ML estimates for materials that may not exist (not simulated directly)

Within ML-r2SCAN meta-GGA, a dilute solid solution of silicon in face-centered cubic palladium is found to have a heat of solution with respect to the pure elemental solute of -1.8 eV.
Within ML-r²SCAN with HSE06 band edges, V3Sb on a c-BN(001) substrate (remark: this method failed a lab check) is found to have an n-SBH of 3.1 eV.
the W2Nb3Y3C7(11-21) surface (P31m) was studied in ML-RPBE, where its C adsorption energy (RPBE) equals 1.3 eV.
Within ML-r²SCAN with HSE06 band edges, WSi2 on an α-Ga2O3(0001) substrate (remark: this method failed a lab check) is found to have an n-SBH of 0.6 eV.